Surrogate-model predictions

- 4H-SiC [P63mc], As on C's site next to interstitial Co: ML-estimated HSE pair binding energy (positive if bound) for (As_C–Co_i)^+3 from As_C^+1 + Co_i^+2 -0.96 eV
- monoclinic HfO2 [P21/c], Se on O's site next to Y on Hf's site: estimated HSE pair binding energy (positive if bound) for neutral pair from neutral constituents 1.63 eV
- α-quartz SiO2 [P3221], Ba on Si's site next to interstitial N: ML-HSE pair binding energy (positive if bound) for (Ba_Si–N_i)^-2 from Ba_Si^-2 + N_i^0 0.79 eV